ML-r²SCAN with HSE06's shift predicts that glassy Sb0.18Se0.76S0.06 (remark: a learned potential made the glass; this method failed a lab check) has a predicted optical gap E_opt from Tauc extrapolation of 1.25 eV.

ML-r²SCANh predicts that Ca2Mg2CdO5 (C2/c) (remark: without LO-TO splitting) has a highest-frequency Γ mode without LO–TO splitting of 573 cm^-1.

ML-r2SCAN predicts that Ba4Ca6Ga19SnPd4 (P-1) has a predicted band gap of 0.00 eV.

ML-r²SCAN+rVV10 gives a neutral Cu vacancy (V_Cu) in Cu2PbSiSn4 (I-42m) (Cu-rich) a ΔE_f of 0.46 eV.

ML-r²SCAN+rVV10 gives a TiSe2 contact to monolayer phosphorene an unrelaxed work of separation W_sep of 0.29 J/m^2.

ML-r²SCAN+U gives InSnMoZr6 (P42nm) a shear modulus G of 41.8 GPa.

ML-r2SCAN gives La2Mg6Al3InCu2 (R3m) a plasma frequency ω_p of 3.28 eV.

ML-r2SCAN gives K4MgAl3Si4 (C2/m) a shear modulus G of 16.6 GPa.

ML-HSE06+SOC gives the Al0.4375Ga0.5625Sb/In0.0625Al0.9375Sb heterojunction grown on In0.25Al0.75Sb(001) (remark: this method failed a lab check) a conduction-band offset (In0.0625Al0.9375Sb minus Al0.4375Ga0.5625Sb) of 0.27 eV.

ML-HSE06 gives interstitial F in HgGeF6 (P-1) (remark: further charges may be stable) a transition level ε(+1/0) measured from the VBM of 1.01 eV.

ML-r²SCAN+rVV10 predicts that Li13Sm2MnGe3Se16 (Pc) has a CBM effective mass of 2.09 m_e.

ML-HSE06 with spin-orbit coupling where it matters, over all directions gives Al2TiO5 (Pnma) (carriers: electrons) a CBM effective mass of 2.54 m_e.

ML-HSE06 gives a (211) slab of ZnCN2 (zinc cyanamide) (P42/mmc) (from the bulk band edges) an ionization potential of 6.78 eV.

ML-r²SCAN+rVV10 with HSE06 band edges gives KAuO2(011) [Pmmm]/MnF2(100) [P42/mnm] a valence-band offset (KAuO2 minus MnF2) of 0.03 eV.

ML-r²SCAN+D4 predicts that a (0001) slab of MnCl (manganese monochloride) (R-3m) has an ionization potential of 5.39 eV.

ML-r²SCAN+rVV10 gives InNiSb8Se6 (R3m) a predicted band gap of 0.00 eV.

ML-r²SCAN+rVV10 gives Ta3SnSe5 (Cm) a shear modulus G of 35.3 GPa.

ML-r2SCAN gives LiCoO2 (Pna21) (remark: without LO-TO splitting) a highest-frequency Γ mode without LO–TO splitting of 679 cm^-1.

ML-r2SCAN gives Zn2Be11S12 (I-4m2) an isotope-pure κ_ph at T = 300 K, averaged over directions (BTE, r2SCAN) of 31.1 W/m·K.

ML-r²SCAN with HSE06's shift predicts that amorphous Al68Hf18La8Si6 oxynitride with 7% N (remark: a learned potential made the glass; this method failed a lab check) has a predicted optical gap E_opt from Tauc extrapolation of 5.43 eV.

ML-r2SCAN predicts that InNb3O9 (C2/c) (temperature: 300) has an isotope-pure κ_ph at T = 300 K, averaged over directions (BTE, r2SCAN) of 1.76 W/m·K.

ML-r2SCAN gives ZrVSi on c-BN(001) an interface energy E_int of 3.22 J/m^2.

ML-r²SCAN+rVV10 with HSE06 band edges predicts that Zn(0001) on top of SrF2(110) has an electron Schottky barrier of 3.69 eV.

ML-r2SCAN predicts that La2AuMn (P21/m) has a B_0 of 48.7 GPa.

ML-r2SCAN gives Sr2Ag5Al5 (Pmmm) an E_f of -0.26 eV per atom.

ML-r2SCAN predicts that a-SiO2/(Sn,Ta)O_x/a-HfO2 (Sn:Ta = 75:25 in the interlayer) (remark: a learned potential made the glass; this method failed a lab check; the HfO2 is largely crystalline) has a gate threshold voltage shift of -0.092 V.

ML-HSE06 predicts that F on the S site (F_S) in sinnerite (Cu6As4S9) (remark: further charges may be stable) has a transition level ε(0/−1) measured from the VBM of 0.36 eV.

ML-r²SCAN+rVV10 with HSE06 band edges gives CuAu(101) on top of HfGeO4(001) an electron Schottky barrier of 1.94 eV.

ML-r²SCAN+rVV10 with HSE06 band edges predicts that a Rh(111) contact to monolayer HfS2 (remark: this method failed a lab check) has an electron Schottky barrier of 0.55 eV.

ML-r2SCAN predicts that a (21-30) slab of LaMgGa4 (P6/mmm) has a workfunction of 3.90 eV.

ML-r²SCAN+rVV10 predicts that glassy lanthanum zirconium oxynitride (Zr/(La+Zr) = 0.48, N/(N+O) = 0.53) (remark: a learned potential made the glass) has a density of 5.83 g/cm3.

ML-r2SCAN gives the (20-1) surface of Y2CoSi2 (C2/m) a surface energy σ of 1.00 J/m^2.